{"compound": "CsHBrI", "space_group": "Ima2, no. 46", "method": "ML-r²SCAN+rVV10", "hole mass parallel to the c-axis [m_0]": 4}
{"compound": "Be6N3I2Br", "space_group": "P-3m1", "method": "ML-DFT (r2SCAN)", "hole mass parallel to the c-axis [m_0]": 12}
{"compound": "Y6ZnSn2S14", "space_group": "P3, no. 143", "method": "ML-DFT (r2SCAN)", "hole mass parallel to the c-axis [m_0]": 2.4}
{"compound": "GeS", "space_group": "R-3m, no. 166", "method": "ML-r²SCAN+rVV10", "hole mass parallel to the c-axis [m_0]": 0.25}
{"compound": "TiZnPdO4", "space_group": "Cm, no. 8", "method": "ML-DFT (r2SCAN)", "hole mass parallel to the c-axis [m_0]": 2.5}
{"compound": "Li4MgCdBr4Cl4", "space_group": "P222_1, no. 17", "method": "ML-r²SCAN+rVV10", "hole mass parallel to the c-axis [m_0]": 5}
{"compound": "CsZn2GaS4", "space_group": "I-42m, no. 121", "method": "ML-DFT (r2SCAN)", "hole mass parallel to the c-axis [m_0]": 1.7}
{"compound": "BAsO4", "space_group": "P3_121, no. 152", "method": "ML-DFT (r2SCAN)", "hole mass parallel to the c-axis [m_0]": 4}
{"compound": "BaAgScO3", "space_group": "Cmcm", "method": "ML-DFT (r2SCAN)", "hole mass parallel to the c-axis [m_0]": 1.5}
{"compound": "Ba(BF4)Br", "space_group": "Pmn2_1, no. 31", "method": "ML-DFT (r2SCAN)", "hole mass parallel to the c-axis [m_0]": 2.8}
{"compound": "BaLi3Lu3SnGe2O12", "space_group": "P21", "method": "ML-DFT (r2SCAN)", "hole mass parallel to the c-axis [m_0]": 3}
{"compound": "NaGaPb2Br6", "space_group": "R3", "method": "ML-r²SCAN+rVV10", "hole mass parallel to the c-axis [m_0]": 1.9}
{"compound": "In3Cu2F9", "space_group": "R-3c, no. 167", "method": "ML-r²SCAN+U", "hole mass parallel to the c-axis [m_0]": 10}
{"compound": "C18H26N4O10Se2", "space_group": "P-1, no. 2", "method": "ML-r²SCAN+rVV10", "hole mass parallel to the c-axis [m_0]": 4}
{"compound": "GaTa3O9", "space_group": "Pmc2_1, no. 26", "method": "ML-DFT (r2SCAN)", "hole mass parallel to the c-axis [m_0]": 4}
{"compound": "SiSnSe", "space_group": "Pnna, no. 52", "method": "ML-r²SCAN+rVV10", "hole mass parallel to the c-axis [m_0]": 0.9}
{"compound": "BaMg2Ta2O8", "space_group": "R-3, no. 148", "method": "ML-DFT (r2SCAN)", "hole mass parallel to the c-axis [m_0]": 6}
{"compound": "LiSnI3", "space_group": "Cmc21", "method": "ML-r²SCAN+rVV10", "hole mass parallel to the c-axis [m_0]": 1.6}
{"compound": "LaMnWO6", "space_group": "P-31c", "method": "ML-r²SCAN+U", "hole mass parallel to the c-axis [m_0]": 5}
{"compound": "LiNbTeS6", "space_group": "R3, no. 146", "method": "ML-DFT (r2SCAN)", "hole mass parallel to the c-axis [m_0]": 1.8}
{"compound": "ZnRhCl5", "space_group": "C2/c", "method": "ML-DFT (r2SCAN)", "hole mass parallel to the c-axis [m_0]": 2.3}
{"compound": "TlPtAuF6", "space_group": "P-31c, no. 163", "method": "ML-DFT (r2SCAN)", "hole mass parallel to the c-axis [m_0]": 2.8}
{"compound": "CaZnOS", "space_group": "C2/c, no. 15", "method": "ML-DFT (r2SCAN)", "hole mass parallel to the c-axis [m_0]": 1.0}
{"compound": "Zr(IO3)4", "space_group": "P4/n, no. 85", "method": "ML-DFT (r2SCAN)", "hole mass parallel to the c-axis [m_0]": 3}
{"compound": "RaSr2Lu6TeO18", "space_group": "Aea2, no. 41", "method": "ML-r²SCAN+U", "hole mass parallel to the c-axis [m_0]": 4}
{"compound": "FrSn2Br5", "space_group": "Pc, no. 7", "method": "ML-r²SCAN+rVV10", "hole mass parallel to the c-axis [m_0]": 1.3}
{"compound": "BaCaMnS3", "space_group": "Cmcm, no. 63", "method": "ML-r²SCAN+rVV10", "hole mass parallel to the c-axis [m_0]": 2.9}
{"compound": "Sb2InBr8", "space_group": "Cm", "method": "ML-r²SCAN+U+rVV10", "hole mass parallel to the c-axis [m_0]": 2.8}
{"compound": "InAsO3", "space_group": "R-3", "method": "ML-DFT (r2SCAN)", "hole mass parallel to the c-axis [m_0]": 4}
{"compound": "Mg2Ti3Mn3Mo3O20", "space_group": "P-1, no. 2", "method": "ML-r²SCAN+U", "hole mass parallel to the c-axis [m_0]": 11}
{"compound": "Ta3SBr4Cl3", "space_group": "P3m1, no. 156", "method": "ML-r²SCAN+rVV10", "hole mass parallel to the c-axis [m_0]": 9}
{"compound": "Ba6Ir(CN2)2N3", "space_group": "P21212", "method": "ML-DFT (r2SCAN)", "hole mass parallel to the c-axis [m_0]": 7}